Estimates for ideal, clean interfaces

- tetragonal La₂O₂Te(103)/rhombohedral In₆WO₁₂(11-20): ML-predicted r2SCAN+rVV10 work of interfacial separation 1.31 J/m²
- cubic PrPt₂(111)/cubic Th(111): ML-predicted r2SCAN+rVV10 work of interfacial separation 2.96 J/m²
- cubic LiZn(100)/tetragonal CaHI(001): ML-predicted r2SCAN+rVV10 (remark: this method failed a lab check: work of separation) work of interfacial separation 0.26 J/m²
- rhombohedral InF₃(01-12)/tetragonal MgF₂(100): ML-predicted r2SCAN+rVV10 work of interfacial separation 0.98 J/m²
- cubic ThN(111)/orthorhombic CrB(111): ML-predicted r2SCAN+rVV10 work of interfacial separation 3.94 J/m²
- orthorhombic YSi(010)/orthorhombic ScSi(001): ML-predicted r2SCAN+rVV10 work of interfacial separation 1.54 J/m²
- tetragonal In(110)/cubic NbN(100): ML-predicted r2SCAN+rVV10 work of interfacial separation 1.12 J/m²
- cubic VTc(110)/monoclinic VS₄(11-1): ML-predicted r2SCAN+rVV10 (remark: this method failed a lab check: work of separation) work of interfacial separation 2.99 J/m²
- hexagonal ZrNi₃(10-10)/cubic PdCu₃(100): ML-predicted r2SCAN+rVV10 work of interfacial separation 3.93 J/m²
- cubic LiZnP(110)/cubic Ge(110): ML-predicted r2SCAN+rVV10 work of interfacial separation 1.78 J/m²
- F-43m NiMnSb(111) on P-6m2 InSe(0001): ML-predicted r2SCAN+rVV10 (remark: this method failed a lab check: work of separation) work of interfacial separation 1.41 J/m²
- hexagonal WN(10-12)/tetragonal AgIn₅Se₈(001): ML-predicted r2SCAN+rVV10 (remark: this method failed a lab check: work of separation) work of interfacial separation 2.29 J/m²